Surrogate-model predictions

formula & method & remark & result \\
\hline
antifluorite-type Li$_{2}$O(111) covered by Ga(010) & ML-r2SCAN+rVV10 & this method failed a lab check: a work of adhesion's change between two substrates & reversible work per unit area to separate the interface into two free surfaces 0.52 J/m^2 \\
SiGe(110) with a V$_{3}$B$_{2}$(100) overlayer & ML-r2SCAN+rVV10 & this method failed a lab check: work of separation & work per unit area to separate the interface into two free surfaces 3.85 J/m^2 \\
ZrGe(001) with a NiAs(10$\bar{1}$1) overlayer & ML-r2SCAN+rVV10 & - & work per unit area to separate the interface into two free surfaces 2.63 J/m^2 \\
WO$_{3}$(001) with a Ti$_{6}$Ge$_{5}$(010) overlayer & ML-r2SCAN+rVV10 & this method failed a lab check: work of separation & work per unit area to separate the interface into two free surfaces 1.66 J/m^2 \\
KLaS$_{2}$(0001) with a LuNiSb(110) overlayer & ML-r2SCAN+rVV10 & - & work per unit area to separate the interface into two free surfaces 0.29 J/m^2 \\
P-3m1 Sm2O2S(01-11) on P-3m1 SrMg2As2(0001) & ML-r2SCAN+rVV10 & - & work per unit area to separate the interface into two free surfaces 0.82 J/m^2 \\
R-3m CaCN2(11-20) on Fm-3m Ar(100) & ML-r2SCAN+rVV10 & - & work per unit area to separate the interface into two free surfaces 0.15 J/m^2 \\
TlErS$_{2}$(0001) with a BaCl$_{2}$(001) overlayer & ML-r2SCAN+rVV10 & - & work per unit area to separate the interface into two free surfaces 0.21 J/m^2 \\
Pnma PdSi(011) on P-31m Ta2N(11-2-1) & ML-r2SCAN+rVV10 & - & work per unit area to separate the interface into two free surfaces 3.2 J/m^2 \\
ZrB$_{2}$(11$\bar{2}$0) with a Cu$_{3}$Sn(100) overlayer & ML-r2SCAN+rVV10 & - & work per unit area to separate the interface into two free surfaces 3.04 J/m^2 \\
cubic CdSe(100) with an IrO$_{2}$(110) overlayer & ML-r2SCAN+rVV10 & this method failed a lab check: work of separation & work per unit area to separate the interface into two free surfaces 1.64 J/m^2 \\
MgTiO$_{3}$(01$\bar{1}$2) with a Cr$_{2}$AlC(0001) overlayer & ML-r2SCAN+rVV10 & this method failed a lab check: work of separation & work per unit area to separate the interface into two free surfaces 2.23 J/m^2 \\
ZrW$_{2}$(100) with a Ti$_{5}$Si$_{3}$(10$\bar{1}$0) overlayer & ML-r2SCAN+rVV10 & - & work per unit area to separate the interface into two free surfaces 4.37 J/m^2 \\
CdF$_{2}$(111) with a ThNi$_{2}$(10$\bar{1}$0) overlayer & ML-r2SCAN+rVV10 & this method failed a lab check: work of separation & work per unit area to separate the interface into two free surfaces 1.98 J/m^2 \\
Ni$_{3}$Si(111) with a Ni$_{3}$Sn$_{4}$(001) overlayer & ML-r2SCAN+rVV10 & - & work per unit area to separate the interface into two free surfaces 2.9 J/m^2 \\
NbAu$_{2}$(10$\bar{1}$0) with a NdSe(100) overlayer & ML-r2SCAN+rVV10 & - & work per unit area to separate the interface into two free surfaces 2.39 J/m^2 \\